Estimated by a model fitted to DFT

With ML-estimated HSE06 hybrid DFT, we obtain for C on Hf's site next to interstitial Li in monoclinic HfO2 (space group P21/c) a binding energy (positive if they attract) (C_Hf(-4) + Li_i(+1) → C_Hf–Li_i(-3)) of 2.8 eV.